crystal & method & electron barrier [eV] \\
\hline
Ni(001) on MgO(001) (rock salt structure) & ML-r2SCAN+rVV10 with HSE06 band edges & 3.4 \\